Estimates for ideal, clean interfaces

cubic SrTiO3(110)/orthorhombic Ag2SO4(011) interface; ML-r²SCAN+rVV10; W_sep 1.41 J m⁻²
trigonal AgScSe2(10-12)/antifluorite K2S(111) interface; ML-r²SCAN+rVV10; W_sep 0.43 J m⁻²
Cu(001) on SiO2(0001) (quartz structure); ML-r²SCAN+rVV10 (remark: this method failed a lab check: a work of adhesion's change between two substrates); W_sep 0.37 J m⁻²
Fm-3m Co2MnGa(110) on Pm-3m MgAu(110); ML-r²SCAN+rVV10; W_sep 2.62 J m⁻²
body-centered tetragonal In(101)/NaCl-type LiH(100) interface; ML-r²SCAN+rVV10 (remark: this method failed a lab check: work of separation); W_sep 0.4 J m⁻²
fcc Au(110)/hexagonal Zr5Al3C(10-10) interface; ML-r²SCAN+rVV10; W_sep 3.69 J m⁻²
Pm-3m YPd3(111) on I-42d CuInSe2(103); ML-r²SCAN+rVV10 (remark: this method failed a lab check: work of separation); W_sep 1.99 J m⁻²
trigonal BaMg2As2(0001)/hexagonal WSe2(0001) interface; ML-r²SCAN+rVV10; W_sep 0.43 J m⁻²
orthorhombic HfSi(210)/AuCu3-type TmIn3(100) interface; ML-r²SCAN+rVV10; W_sep 2.05 J m⁻²
Cmcm TaB(111) on I41/amd Sn(101); ML-r²SCAN+rVV10; W_sep 2.37 J m⁻²
B2 TiRe(110)/fcc Co(111) interface; ML-r²SCAN+rVV10; W_sep 5.14 J m⁻²
mullite-type Bi2Al4O9(100)/cubic KZnF3(110) interface; ML-r²SCAN+rVV10; W_sep 0.66 J m⁻²
zircon-type TbVO4(100)/rhombohedral Cs2O(0001) interface; ML-r²SCAN+rVV10; W_sep 0.45 J m⁻²
bcc K(111)/rhombohedral PdCoO2(0001) interface; ML-r²SCAN+rVV10; W_sep 2.87 J m⁻²
half-Heusler NbFeSb(110)/trigonal Ge2Sb2Te5(0001) interface; ML-r²SCAN+rVV10; W_sep 1.18 J m⁻²
AlB2-type YSi2(10-11)/trigonal SrSb2O6(10-12) interface; ML-r²SCAN+rVV10 (remark: this method failed a lab check: work of separation); W_sep 1.52 J m⁻²
orthorhombic PtSi(101)/hexagonal WB2(0001) interface; ML-r²SCAN+rVV10; W_sep 4.32 J m⁻²
orthorhombic ZrGe2(010)/cubic LuRh2(111) interface; ML-r²SCAN+rVV10; W_sep 3.76 J m⁻²
TiSi2(001) (Cmcm)/cubic YPd3(100) interface; ML-r²SCAN+rVV10; W_sep 3.55 J m⁻²
tetragonal HfH2(112)/orthorhombic SrSnO3(001) interface; ML-r²SCAN+rVV10 (remark: this method failed a lab check: work of separation); W_sep 3.35 J m⁻²
NiGe(011) covered by Ir(001); ML-r²SCAN+rVV10 (remark: this method has passed no lab check, and failed one on pairs that react); W_sep 3.81 J m⁻²
R-3m As(0001) on Fd-3m ScNi2(111); ML-r²SCAN+rVV10; W_sep 2.28 J m⁻²
B-terminated W2B(001) covered by CuZn(110); ML-r²SCAN+rVV10 (remark: this method has passed no lab check, and failed one on pairs that react); W_sep 2.99 J m⁻²
rhombohedral RbDyO2(10-14)/orthorhombic Ba2ZnBi2(010) interface; ML-r²SCAN+rVV10; W_sep 0.58 J m⁻²
tetragonal MgSiAs2(101)/L-Mg2NF(001) interface; ML-r²SCAN+rVV10; W_sep 0.85 J m⁻²
hexagonal Re(0001)/monoclinic NbSb2(10-1) interface; ML-r²SCAN+rVV10; W_sep 2.35 J m⁻²
SnO(001) covered by Pd(001); ML-r²SCAN+rVV10 (remark: this method failed a lab check: a work of adhesion's change between two substrates); W_sep 2.28 J m⁻²
fluorite ThO2(111)/trigonal MgO2H2(0001) interface; ML-r²SCAN+rVV10; W_sep 0.58 J m⁻²
Pm-3m ZrRh3(100) on I-42d CuAlS2(110); ML-r²SCAN+rVV10 (remark: this method failed a lab check: work of separation); W_sep 2.13 J m⁻²
rock-salt GdSb(100)/B2 YAg(111) interface; ML-r²SCAN+rVV10; W_sep 2.16 J m⁻²
fluorite-type HgF2(111)/hexagonal Al5C3N(0001) interface; ML-r²SCAN+rVV10; W_sep 1.97 J m⁻²
tetragonal Sn(100)/β-NaN3(11-20) interface; ML-r²SCAN+rVV10 (remark: this method failed a lab check: work of separation); W_sep 0.29 J m⁻²